# Surrogate-model predictions for known or invented materials (not first-principles results)

orthorhombic Sr₃In₄Hg₃Sb₄P₄ in #58 by ML-r²SCAN+rVV10 shifted to the HSE06 gap => limiting efficiency of a 0.5-micrometre-thick solar cell based on the direct absorption spectrum 13.1 %
Rb3TlBi2Cl3F9 in P212121 by ML-r²SCAN shifted to the HSE06 gap => limiting efficiency of a 0.5-micrometre-thick solar cell based on the direct absorption spectrum 0.0 %
monoclinic Ca₆FePd₃ in #14 by ML-r2SCAN => cohesive energy per atom 3.33 eV atom⁻¹
triclinic K₄CaTi₂HgTe₈ in #2 by ML-r²SCAN shifted to the HSE06 gap => refractive index at 589 nm for light polarized along c 3.14